Predictions of a model fitted to DFT

With ML-r2SCAN, we obtain for a-ZrGeTeSe (atomic ratio Zr:Ge:Te:Se = 22:16:26:36) (remark: a learned potential made the glass) a static relative permittivity of 20.5.
With ML-r2SCAN, we obtain for amorphous Zn75Ga13Sn12 oxide (remark: a learned potential made the glass) a static relative permittivity of 13.1.
Calculations on a-Ta16.7Hf13Ba1.2O69 with ML-r2SCAN (remark: a learned potential made the glass) yield a static relative permittivity of 18.1.
Calculations on amorphous B48La37Zr15 oxide with ML-r2SCAN (remark: a learned potential made the glass) yield a static relative permittivity of 15.0.
With ML-r2SCAN, we obtain for a-Ga20.3Si8.1W4.1Zn4.4O63.2 (remark: a learned potential made the glass) a static relative permittivity of 8.9.
With ML-r2SCAN, we obtain for a-Y–Si–O–N (38.1 at.% Y, 6.2 at.% Si, 27.8 at.% O and 27.8 at.% N) (remark: a learned potential made the glass) a static relative permittivity of 20.1.
Calculations on a-GeSbTe (atomic ratio Ge:Sb:Te = 55:20:25) with ML-r2SCAN (remark: a learned potential made the glass) yield a static relative permittivity of 30.7.
Calculations on amorphous Ta67Ti22Nb11 oxide with ML-r2SCAN (remark: a learned potential made the glass) yield a static relative permittivity of 21.5.
With ML-r2SCAN, we obtain for a-AsSbTe (atomic ratio As:Sb:Te = 72:8:20) (remark: a learned potential made the glass) a static relative permittivity of 23.8.
With ML-r2SCAN, we obtain for a-In17Sn11.9Si7.2O63.8 (remark: a learned potential made the glass) a static relative permittivity of 13.1.
With ML-r2SCAN, we obtain for a-MgAsTe (atomic ratio Mg:As:Te = 21:33:46) (remark: a learned potential made the glass) a static relative permittivity of 18.4.
With ML-r2SCAN, we obtain for a-SbTeSe (atomic ratio Sb:Te:Se = 47:42:11) (remark: a learned potential made the glass) a static relative permittivity of 41.8.
With ML-r2SCAN, we obtain for a-SbP (atomic ratio Sb:P = 65:35) (remark: a learned potential made the glass) a static relative permittivity of 38.3.
With ML-r2SCAN, we obtain for amorphous N63Ni37 oxynitride with 59% N (remark: a learned potential made the glass) a static relative permittivity of 9.2.
With ML-r2SCAN, we obtain for a-Hf25Al5.5Ti3.8O65.8 (remark: a learned potential made the glass) a static relative permittivity of 18.4.
Calculations on a-Hf10.1Ta9.4Zr8.1Lu4.9O67.4 with ML-r2SCAN (remark: a learned potential made the glass) yield a static relative permittivity of 19.4.
With ML-r2SCAN, we obtain for a-Ba25.3Si8.2Lu6.9Zr2.6O57.1 (remark: a learned potential made the glass) a static relative permittivity of 14.6.
Calculations on a-Zr22.5Zn16.3O61.2 with ML-r2SCAN (remark: a learned potential made the glass) yield a static relative permittivity of 20.7.
Calculations on a-Zr20Sn13.3O66.7 with ML-r2SCAN (remark: a learned potential made the glass) yield a static relative permittivity of 19.1.
With ML-r2SCAN, we obtain for a-Si19.3Ba11.9Al7.3O61.5 (remark: a learned potential made the glass) a static relative permittivity of 8.5.
With ML-r2SCAN, we obtain for a-Ge27.5Si4.7Ca1.7O66.1 (remark: a learned potential made the glass) a static relative permittivity of 5.98.
With ML-r2SCAN, we obtain for amorphous La63Hf23Pb9S5 oxide (remark: a learned potential made the glass) a static relative permittivity of 23.7.
Calculations on a-Zn31.1Ga11.9Sn2.7O54.3 with ML-r2SCAN (remark: a learned potential made the glass) yield a static relative permittivity of 12.6.
With ML-r2SCAN, we obtain for a-Ta18.1Ti5.3Nb3.6Zr2.7O70.3 (remark: a learned potential made the glass) a static relative permittivity of 21.2.
Calculations on a-Ti26.7Ba9.9O63.4 with ML-r2SCAN (remark: a learned potential made the glass) yield a static relative permittivity of 21.9.
Calculations on a-MgO-ZnO-In2O3 (23.4 mol% ZnO and 6.4 mol% In2O3, balance MgO) with ML-r2SCAN (remark: a learned potential made the glass) yield a static relative permittivity of 11.2.
With ML-r2SCAN, we obtain for a-GeAsSe (atomic ratio Ge:As:Se = 25:19:56) (remark: a learned potential made the glass) a static relative permittivity of 10.4.
With ML-r2SCAN, we obtain for a-W14.5Ti14O71.5 (remark: a learned potential made the glass) a static relative permittivity of 16.8.
Calculations on a-In27.8Ga5.6W4.1O62.5 with ML-r2SCAN (remark: a learned potential made the glass) yield a static relative permittivity of 16.4.
Calculations on a-Hf30.6Ba4.2O65.3 with ML-r2SCAN (remark: a learned potential made the glass) yield a static relative permittivity of 17.8.
Calculations on a-Si11.6La12Nb8.6Bi2.1O65.8 with ML-r2SCAN (remark: a learned potential made the glass) yield a static relative permittivity of 16.1.
With ML-r2SCAN, we obtain for a-Al12.7Y11.6Nb6.9Zr5.1O63.8 (remark: a learned potential made the glass) a static relative permittivity of 17.4.